Approximate values from a learned model for materials that may not exist.

Calculations on Cd<sub>3</sub>Al<sub>2</sub>O<sub>6</sub> (space group #146) with ML-r2SCAN yield a size of hydrostatic d of 2.1 pC/N.
Calculations on MgMnFe<sub>4</sub>Te<sub>8</sub> (space group #82) with ML-r²SCAN+rVV10 and r²SCAN yield a size of hydrostatic d of 0.0 pC/N.
Calculations on LaPtSbO<sub>6</sub> (space group #149) with ML-PBEsol+U yield a size of hydrostatic d of 0.0 pC/N.
With ML-r2SCAN, we obtain for SrZnO<sub>2</sub> (space group #33) a size of hydrostatic d of 6.3 pC/N.
With ML-r2SCAN, we obtain for YScGe<sub>2</sub>O<sub>7</sub> (space group #5) a size of hydrostatic d of 1.8 pC/N.
With ML-r²SCAN+rVV10 and r²SCAN, we obtain for CN (space group P-6m2) a size of hydrostatic d of 0.0 pC/N.
With ML-r²SCAN+rVV10 and r²SCAN, we obtain for BaCaZnAs<sub>2</sub> (space group #36) a size of hydrostatic d of 6.0 pC/N.
Calculations on BaAu2SnSe3S (space group P1) with ML-r²SCAN+rVV10 and r²SCAN yield a size of hydrostatic d of 1.7 pC/N.
With ML-r2SCAN, we obtain for Ba<sub>3</sub>InGaO<sub>6</sub> (space group #160) a size of hydrostatic d of 1.0 pC/N.
With ML-r2SCAN, we obtain for Li<sub>3</sub>SnSb<sub>3</sub>Te<sub>7</sub> (space group #146) a size of hydrostatic d of 12.3 pC/N.
Calculations on PdS (space group #5) with ML-r²SCAN+rVV10 and r²SCAN yield a size of hydrostatic d of 1.5 pC/N.
With ML-r2SCAN, we obtain for Gd6Al2GeS14 (space group P3) a size of hydrostatic d of 9.0 pC/N.
With ML-r2SCAN, we obtain for LiNbMoO<sub>6</sub> (space group #19) a size of hydrostatic d of 0.0 pC/N.
Calculations on LiTlHNO<sub>3</sub> (space group #5) with ML-r²SCAN+rVV10 and r²SCAN yield a size of hydrostatic d of 1.0 pC/N.
Calculations on YGa7N8 (space group Cm) with ML-r2SCAN yield a size of hydrostatic d of 0.4 pC/N.
With ML-r2SCAN, we obtain for BaZr<sub>5</sub>Te<sub>3</sub>PbO<sub>9</sub> (space group #33) a size of hydrostatic d of 4.6 pC/N.
Calculations on K<sub>3</sub>MgMn<sub>4</sub>Sb<sub>2</sub>O<sub>12</sub> (space group #146) with ML-r²SCAN+U and HSE06 yield a size of hydrostatic d of 0.7 pC/N.
With ML-r²SCAN and HSE06, we obtain for In<sub>6</sub>FeSn<sub>2</sub>S<sub>14</sub> (space group #143) a size of hydrostatic d of 4.3 pC/N.
Calculations on Ca<sub>4</sub>Fe<sub>3</sub>CoS<sub>10</sub> (space group #4) with ML-r²SCAN and PBEsol+U yield a size of hydrostatic d of 2.9 pC/N.
With ML-r²SCAN+rVV10 and r²SCAN, we obtain for Lu<sub>4</sub>SiO<sub>4</sub> (space group #9) a size of hydrostatic d of 2.7 pC/N.
With ML-r²SCAN and HSE06, we obtain for Y6FeGe2S14 (space group P3) a size of hydrostatic d of 16.1 pC/N.
With ML-r2SCAN, we obtain for GaPO4 (space group I-4) a size of hydrostatic d of 0.0 pC/N.
With ML-r²SCAN+rVV10 and r²SCAN, we obtain for Zr3Ni2Pb10O25 (space group Pc) a size of hydrostatic d of 4.8 pC/N.
Calculations on CsAu<sub>2</sub>NbS<sub>4</sub> (space group #40) with ML-r2SCAN yield a size of hydrostatic d of 1.6 pC/N.